1. MgAlPS(112̄0) surface (space group R3m): ML-r2SCAN+rVV10 surface energy 0.92 J m-2
2. CoIr (space group P4/mmm), one cobalt and one iridium atom with their lattice sites swapped, charge: 0: ML-r2SCAN meta-GGA energy cost of swapping two nearby atoms 0.19 eV
3. Ca2PdSn6 (space group Amm2): ML-r2SCAN meta-GGA estimated VBM–CBM gap 0.00 eV
4. La₃InS₆ (space group P2₁/m): ML-r2SCAN+rVV10 shear modulus μ 26.8 GPa
5. Sr₃La₁₇Al₃O₄₄ (space group P4₂/mmc): ML-r2SCAN, quasi-harmonic to first order r²SCAN orientation-averaged coefficient of linear thermal expansion at 300 K 9.5 ppm/°C
6. VNi₂RhC (space group P3): ML-r2SCAN meta-GGA B0 242 GPa
7. Sr₃FeN₃ (space group Cmcm): ML-r2SCAN and HSE06 static dielectric constant ε0 16.8
8. AuRh2Sn2 (space group P4/nmm), (201) surface: ML-r2SCAN meta-GGA electron work function 4.63 eV
9. AlN(0001̄) contacted by Nb₃Pb: ML-r2SCAN meta-GGA interface energy 2.00 J m-2
10. a-Si₃₂Sr₃.₆O₅₈N₆.₄: ML-r2SCAN meta-GGA (remark: a learned potential made the glass) static relative permittivity 5.36
11. monolayer PbI2 on RuAl(110): ML-r2SCAN+rVV10 ideal work of separation (unrelaxed) 1.23 J m-2
12. BaMgTe₂ (space group Pnma), Na_Mg: ML-r2SCAN+rVV10 with HSE06 band edges (remark: further charges may be stable) charge-state transition level (0/-) referenced to the VBM 0.22 eV